Formula	Space group	System	Method	Result
ZnIrSc$_3$	Cmcm	-	ML-r2SCAN	log-log slope of magnetic moment versus volume -0.1
tetragonal V$_3$Tb$_2$Rh	P4/mmm	-	ML-r2SCAN	B/G ratio 2.4
La$_6$Mg$_{12}$Si$_4$Ge$_2$Pt$_9$	Pmma	-	ML-r2SCAN	lowest bulk plasmon energy 13 eV
Pd$_3$Zn$_3$Ta$_2$Y$_3$	P-62m	-	ML-r2SCAN	interband ε$_2$ at 1 eV 42
S$_8$Hf	Pca2$_1$	-	ML-r2SCAN+rVV10 shifted to the HSE06 gap	estimated absorption onset energy minus bandgap 0.20 eV
C$_6$H$_5$N$_2$NaO$_6$	C2	-	ML-r2SCAN+rVV10 shifted to the HSE06 gap	estimated absorption onset energy minus bandgap 0.08 eV
MgSiB$_2$O$_6$	R-3	-	ML-r2SCAN + SOC	SOC-corrected r2SCAN band gap 6.8 eV
Co$_3$Ni$_3$Te$_8$	R-3m	-	ML-r2SCAN	ρ$_{0λ}$ product 24 ×10⁻¹⁶ Ω m²
Hg$_3$As$_4$Sb$_2$	P-1	-	ML-r2SCAN+rVV10	minimum plasma frequency 1.3 eV
Pt$_{35}$Zn$_7$Ta$_6$Er$_7$	Cmme	-	ML-r2SCAN	mean interband ε″ (800–2500 nm) 36
BiZnRbTe$_3$	P2$_1$/m	-	ML-r2SCAN	non-SOC r2SCAN band gap 1.3 eV
palmierite-type V$_2$Sr$_3$O$_8$	-	at 300 K	ML-r2SCAN	percentage of lattice thermal conductivity from wave-like tunnelling 41